Machine-learning estimates, not calculations

When SiC (110) [F-43m] on Bi2SiO5 (100) is calculated with ML-r²SCAN+rVV10, the work of separation W_sep is 3.1 J/m^2.
When CoSb3 (110) on SiC (110) [F-43m] is calculated with ML-r²SCAN+rVV10, the work of separation W_sep is 2 J/m^2.
When Pd3S (001) on Pd4S (110) is calculated with ML-r²SCAN+rVV10, the work of separation W_sep is 3 J/m^2.
When RuAl (110) on FeRh (100) is calculated with ML-r²SCAN+rVV10, the work of separation W_sep is 4.1 J/m^2.
When Cu3NbS4 (100) on Bi2TeO6 (010) is calculated with ML-r²SCAN+rVV10, the work of separation W_sep is 0.8 J/m^2.
We ran ML-r²SCAN+rVV10 on LaRu2 (100) on NaH (100) (remark: this method failed a lab check: work of separation) and found that its work of separation W_sep is 1.1 J/m^2.
When LaMg2 (111) on PrMg2 (111) is calculated with ML-r²SCAN+rVV10, the work of separation W_sep is 1.9 J/m^2.
When rutile-structured SiO2 (100) covered by Fe (110) is calculated with ML-r²SCAN+rVV10 (remark: this method failed a lab check: a work of adhesion's change between two substrates), the work of separation W_sep is 0.9 J/m^2.
When Pnma TiSi(001) on R-3m SrZrN2(10-14) is calculated with ML-r²SCAN+rVV10 (remark: this method failed a lab check: work of separation), the work of separation W_sep is 1.9 J/m^2.
We ran ML-r²SCAN+rVV10 on P63/mcm Zr5Si3(10-10) on Aea2 Si2CN4(100) (remark: this method failed a lab check: work of separation) and found that its work of separation W_sep is 2.5 J/m^2.
We ran ML-r²SCAN+rVV10 on RuP2 (010) on Ag2SO4 (001) and found that its work of separation W_sep is 1.5 J/m^2.
We ran ML-r²SCAN+rVV10 on MoSi2 (110) on Pd3Te2 (110) and found that its work of separation W_sep is 2.6 J/m^2.
We ran ML-r²SCAN+rVV10 on Ni2Si (100) on HfSe3 (001) (remark: this method failed a lab check: work of separation) and found that its work of separation W_sep is 1.5 J/m^2.
When LaCu2 (10-11) on K2Te (110) is calculated with ML-r²SCAN+rVV10 (remark: this method failed a lab check: work of separation), the work of separation W_sep is 0.7 J/m^2.
When Ti5Si3 (10-11) on MnTe (0001) is calculated with ML-r²SCAN+rVV10 (remark: this method failed a lab check: work of separation), the work of separation W_sep is 1.7 J/m^2.
We ran ML-r²SCAN+rVV10 on SnO2 (100) covered by W (110) (remark: this method failed a lab check: a work of adhesion's change between two substrates) and found that its work of separation W_sep is 3.4 J/m^2.